{"formula": "Li2MgBaO4", "sg": "No. 10", "xc": "ML-r2SCAN meta-GGA", "magnetic moment [μB per atom]": 0.000}